Estimated by a model fitted to DFT

- HfO2 [Pca21, No. 29], chromium–niobium complex (Cr_{i}–Nb_{Hf}): estimated HSE E_bind (isolated defects minus complex) for Nb_{Hf}^{+1} + Cr_{i}^{+3} ⇌ (Nb_{Hf}–Cr_{i})^{+4} -0.23 eV
- ZrHfO4 [Pc, No. 7], hydrogen–iodine complex (H_{i}–I_{O}), ordered mixed crystal: estimated HSE (remark: shallow levels aren't counted) E_CBM - E(+2/0) 1.86 eV
- GaAs, zirconium–silicon complex (Zr_{Ga}–Si_{As}): surrogate HSE E_bind (isolated defects minus complex) for Si_{As}^{-1} + Zr_{Ga}^{+1} ⇌ (Si_{As}–Zr_{Ga})^{0} 0.4 eV
- monoclinic ZrO2 [P21/c], interstitial Fe next to interstitial O: ML-estimated HSE E_bind (isolated defects minus complex) for Fe_{i}^{+3} + O_{i}^{0} ⇌ (Fe_{i}–O_{i})^{+3} 0.24 eV
- α-Al2O3 [R-3c], vacancy of Al next to interstitial Co: ML-estimated HSE (remark: shallow levels aren't counted) E_CBM - E(0/-1) 6.14 eV
- AlN, iron–calcium complex (Fe_{Al}–Ca_{Al}): surrogate HSE (remark: shallow levels aren't counted) E(0/-1) - E_VBM 1.31 eV
- diamond cubic Si [Fd-3m], Au on Si's site next to Sn on Si's site: surrogate HSE (remark: shallow levels aren't counted) E(0/-1) - E_VBM 0.67 eV
- Sc2O3 [Ia-3], Mo migration by the interstitial mechanism, bixbyite, charge +3: ML-predicted r²SCAN migration barrier 2.34 eV
- SiC [F-43m], vanadium migration by the interstitial mechanism, 3C, charge +1: ML-HSE migration barrier 2.87 eV
- GaN, Ni_{i} migration, q=+1: estimated r²SCAN migration barrier 0.82 eV
- rutile GeO2 [P42/mnm, No. 136], nitrogen–carbon complex (N_{O}–C_{Ge}): estimated HSE (remark: shallow levels aren't counted) E(0/-1) - E_VBM 2.26 eV
- tetragonal TiSrO3 [I4/mcm, No. 140], zirconium–iron complex (Zr_{Ti}–Fe_{Ti}): ML-estimated HSE (remark: shallow levels aren't counted) E(-1/-2) - E_VBM 3.15 eV